| Crystal | Space group | Theory | E_form [eV atom⁻¹] |
|---|---|---|---|
| CoBiSbO₆ | P4₂nm | ML-r²SCAN+U | -1.3 |
| SnRh₂Sc₃ | P4/mmm | ML-DFT (r2SCAN) | -0.9 |